Learned estimates of DFT results (not simulated directly).

| Formula | Space group | Method | Remark | Result |
|---|---|---|---|---|
| LaBe3GaB | P-6m2 | ML-r²SCAN | - | interband ε2 (5 eV) 8.7 |
| orthorhombic Hf2N2Te | Immm | ML-r²SCAN | - | vibrational free energy (50 K) 53.7 meV/atom |
| Fm-3m DyH2(111) on Pnma CaH2(100) | - | ML-r2SCAN+rVV10 with HSE06 band edges | this method failed a lab check; 4f levels left out | hole barrier 3.16 eV |
| monoclinic BiS4Sb | C2/m | ML-r2SCAN+rVV10 | - | isochoric specific heat at 298 K 0.304 J/(g K) |
| monoclinic ordered Rb0.5K0.5Cl | Cm | ML-r2SCAN+rVV10 shifted to the HSE06 gap | - | refractive index at long wavelengths 1.538 |
| Zr2Ru2Al | Immm | ML-r²SCAN | - | permittivity at 633 nm (ε1) 2.1 |
| rhombohedral As2MgSe4 | R-3m | ML-r2SCAN+rVV10 | - | vibrational free energy (100 K) 19.4 meV/atom |
| zircon-structured HfSiO4(101) covered by Re(0001) | - | ML-r2SCAN+rVV10 | this method failed a lab check | contact angle 126 degrees |